Surrogate-model predictions

compound & method & remark & work of separation [J/m²] \\
\hline
Pm-3m TiTc(111) on P-3m1 CaZn2P2(10-11) & surrogate r²SCAN+rVV10 & this method failed a lab check: work of separation & 2.28 \\
Hf$_5$Si$_3$(0001) on Nb$_2$AlC(0001) & surrogate r²SCAN+rVV10 & - & 4.66 \\
TbMg(100) on NdS(100) & surrogate r²SCAN+rVV10 & - & 1.47 \\
Ir(100) on PtSn(10$\bar{1}$0) & surrogate r²SCAN+rVV10 & - & 3.39 \\
Bi$_2$Al$_4$O$_9$(001) on PdS$_2$(001) & surrogate r²SCAN+rVV10 & - & 0.34 \\
R-3m RbTbSe2(0001) on I41/amd ThSiO4(100) & surrogate r²SCAN+rVV10 & - & 0.27 \\
MgCu$_2$(111) on CaZnF$_4$(101) & surrogate r²SCAN+rVV10 & this method failed a lab check: work of separation & 1.91 \\
GdAlO$_3$(100) on RbI(110) & surrogate r²SCAN+rVV10 & - & 0.52 \\
Cu$_3$TaSe$_4$(100) on Rb$_2$Se$_3$(010) & surrogate r²SCAN+rVV10 & - & 0.75 \\
PtF$_4$(010) on InNbO$_4$(010) & surrogate r²SCAN+rVV10 & - & 1.02 \\
LaSn$_3$(100) on Cu(111) & surrogate r²SCAN+rVV10 & - & 2.21 \\
tetragonal YSi$_2$(001) on NdScO$_3$(101) & surrogate r²SCAN+rVV10 & this method failed a lab check: work of separation & 1.45 \\